CaTiBi6As4O22 (P-421m) by ML-r2SCAN + spin-orbit coupling → spin splitting of the valence band 0.0 meV
ordered ZnSe0.8S0.2 (Immm), Se_i by ML-r2SCAN with HSE06 band edges (remark: further charges may be stable) → (+/0) charge transition level below the CBM 1.4 eV
ONi5 (Pm-3m) by ML-DFT (r2SCAN) → phonon free energy at 1000 K -319 meV atom⁻¹
TaAl3Y2Sr2O12 (P1), calculated at 300 K by ML-DFT (r2SCAN) → tunnelling contribution as a percentage of thermal conductivity 14
Rh8In7AlHoCe7 (P-62m) by ML-DFT (r2SCAN) → K/G 3.1
InCuTh2O5 (P-31m), calculated at 300 K by ML-DFT (r2SCAN) → κ-weighted median phonon relaxation time 10 ps
BaMg2P4O14 (C2/c) by ML-hybrid DFT (HSE06) → n_max − n_min 0.03
SnSr3O4 (C2/m) by ML-DFT (r2SCAN) → energy separation between the two highest valence bands 1.44 eV
Ta2HfPt (Fm-3m) by ML-DFT (r2SCAN) → second-order elastic constant C44 89 GPa
Y2WGeO6 (C2/c) by ML-r2SCAN+U shifted to the HSE06 gap → direct optical absorption coefficient α at λ = 589 nm 1 per μm
HgBr2O6 (P2_1) by ML-r2SCAN+rVV10 and r2SCAN → largest shear component of the piezoelectric strain tensor 23 pC/N
GaMg14Si (P-6m2) by ML-DFT (r2SCAN) → plasmonic quality factor −ε_1/ε_2 at 633 nm 1.8
Co5Ba (P6/mmm) by ML-DFT (r2SCAN) → longitudinal sound velocity 4.1 km s⁻¹
InMoO4F (P4/nmm) by ML-r2SCAN+U → estimated bandgap volume deformation potential α_V -1.1 eV
Hf4FeS8 (F-43m) by ML-r2SCAN+rVV10 → dielectric loss factor ε″ at 633 nm wavelength 2
SrScTi7V6Si2Pt (P3m1) by ML-DFT (r2SCAN) → second-order elastic constant C44 43 GPa